Q: What does ML-r2SCAN+rVV10 give for Ar2Rb2Th2Se4S5 (space group Cmce)?
A: The me* is 1.29 m_e.

Q: What does ML-r²SCAN give for Ba15Sr4Ca (space group P4/mmm)?
A: The plasma frequency is 1.45 eV.

Task: estimate the ML-r2SCAN+rVV10 result for a (113) slab of Sn3Ru4Bi (space group P4/mmm).
Answer: γ_surf 1.31 J m⁻²

Q: What does ML-r²SCAN give for Sr2Al6SiPt5 (space group P31m)?
A: The shear modulus G is 41.2 GPa.

Task: estimate the ML model of a dielectric-dependent hybrid with spin–orbit coupling result for a Ca0.5Sr0.5ZrO3/CaSnO3 heterostructure, (001) orientation, at the in-plane lattice constant of BaHf0.25Ti0.75O3 (remark: this method failed a lab check).
Answer: ΔEc (CaSnO3 relative to Sr0.5Ca0.5ZrO3) -1.62 eV

Task: estimate the ML-r2SCAN+D3 result for Sb26S74 glass (at.%) (remark: a learned potential made the glass).
Answer: energy of formation per atom -0.07 eV/atom

Q: What does ML-r²SCAN give for a single zirconium impurity atom in β-Ti?
A: The solution energy E_sol (elemental solute reference) is 0.40 eV.

Task: estimate the ML-r²SCAN result for La2NbO4 (space group I-42m).
Answer: estimated band-gap energy 0.00 eV

Q: What does ML-r²SCAN give for Mg in Ag at 700 K?
A: The grain boundary segregation free energy is -0.13 eV.

Q: What does ML-r2SCAN+rVV10 with HSE06 band edges give for the Cd (0001)/Y2SiO5 (−111) (X2 oxyorthosilicate structure) interface?
A: The electron Schottky barrier is 2.81 eV.

Task: estimate the ML-r2SCAN+rVV10 with HSE06 band edges result for HgCdTe2 (100) [zincblende (110)] grown on Cs2S (101).
Answer: ΔEv (HgCdTe2 relative to Cs2S) 0.18 eV

Task: estimate the ML-DD-RSH-CAM result for interstitial Ca in Ca3Cd2O5 (space group Immm) (remark: further charges may be stable).
Answer: E(0/+1) - E_VBM 4.01 eV

Task: estimate the ML-r2SCAN+rVV10 result for Li4AlIn3Bi4 (space group P4/nmm).
Answer: formation energy from the elements -0.25 eV/atom

Task: estimate the ML-r²SCAN result for neutral Vac_{C} in ZrTi3C4 (space group Pm-3m) (in the carbon-rich limit).
Answer: formation energy E_f 0.42 eV

Q: What does ML-r2SCAN+rVV10 with HSE06 band edges give for the Mo (110)/Al-terminated LiAlO2 (101) (γ-LiAlO2 structure) interface?
A: The electron Schottky barrier is 2.83 eV.

Task: estimate the ML-r2SCAN+rVV10 with HSE06 band edges result for the Ag (110)–1L SnSe2 interface (remark: this method failed a lab check).
Answer: electron Schottky barrier 0.02 eV